Crystal	Symmetry	Case	Functional	Remark	Result
amorphous Si39Sc36Ta25 oxynitride with 34% N	-	-	ML-HSE06 hybrid DFT	a learned potential made the glass	estimated band gap (tail states included) 3.76 eV
C14H11NO2S	P-1, #2	-	ML-r²SCAN, quasi-harmonic to first order	-	r2SCAN-calculated average linear thermal expansivity at T = 300 K 21.5 10⁻⁶/K
amorphous Ti77Bi23 oxide	-	-	ML-r²SCAN with HSE06's shift	a learned potential made the glass; this method failed a lab check	estimated Tauc gap energy E_T 3.73 eV
scandium orthoarsenate	I41/a, #88	-	ML-r2SCAN meta-GGA	-	static ε_r 15.8
Tl2HgCl2F2	I4/mmm	-	ML-r²SCAN and r²SCAN+rVV10	-	electronic dielectric constant 4.10
Ba2Pt6O13	C2/m	Ba migration by the vacancy mechanism, charge: 2, path: the easiest	ML-r²SCAN+U on a learned potential's paths	-	activation energy for migration 1.99 eV
Ta4In5SiRh2	P4/mmm	-	ML-r2SCAN meta-GGA	-	ω_p 3.35 eV
a-Y-O-N (N/(N+O) = 0.33)	-	-	ML-r2SCAN meta-GGA	a learned potential made the glass	DC dielectric constant 20.3
Ar (110) deposited on ZnCr2O4 (100)	-	-	ML-r²SCAN+rVV10 with HSE06 band edges	-	VBO (Ar relative to ZnCr2O4) -3.81 eV
LaTe (100) deposited on MnTiO3 (10-14)	-	-	ML-r²SCAN+rVV10	this method failed a lab check	work of separation (WoS) 1.13 J/m2
Ca2YNbO6	Pc, #7	-	ML-HSE06 hybrid DFT	-	estimated bandgap energy 5.26 eV
(BrF4)(BF4)	Pbcm, #57	-	ML-r²SCAN+rVV10	-	CBM effective mass 6.3 m0
La5Ag2C2	Pbam, #55	-	ML-r2SCAN meta-GGA	-	ω_p 1.79 eV
MgGa2O4 (001) (spinel type)/Nb (110) interface	-	-	ML-r²SCAN+rVV10 with HSE06 band edges	-	barrier height Φ_Bn 0.85 eV
a-Al2O3 with a crystalline Mo3YN4 overlayer, interfacial oxygen 4.5 nm⁻²	-	-	ML-r2SCAN meta-GGA	a learned potential made the glass	work of adhesion W_ad for rigid separation 3.46 J/m2
BaGa2O2	I41/amd, #141	potassium-for-barium substitution	ML-DD-RSH-CAM	further charges may be stable	(0/+1) donor level above the valence band 0.01 eV
Ni15SnGe4	P4/mmm, #123	-	ML-r2SCAN meta-GGA	-	ΔE_f -0.21 eV atom⁻¹
amorphous Si70Zr15Ge13Al2 oxide	-	-	ML-r²SCAN with HSE06's shift	a learned potential made the glass; this method failed a lab check	estimated Tauc gap energy E_T 6.07 eV
Ba11P10	Immm, #71	-	ML-r²SCAN+rVV10	-	estimated bandgap energy 0.66 eV
Ag4Mn3O8	R32, #155	-	ML-r²SCAN+U	-	CBM effective mass 1.34 m0
monolayer HfSe2 contacted by TiN (100)	-	-	ML-r²SCAN+rVV10	-	work of adhesion W_adh for rigid separation 0.90 J/m2
Sr5O(PO4)3	P63/m, #176	-	ML-r2SCAN meta-GGA	-	CBM effective mass 12.9 m0
a-SiO2 with a Mn3Co overlayer	-	-	ML-r2SCAN meta-GGA	a learned potential made the glass	work of adhesion W_ad for rigid separation 1.27 J/m2
NiBeGe	F-43m, #216	-	ML-r2SCAN meta-GGA	-	ΔE_f -0.14 eV atom⁻¹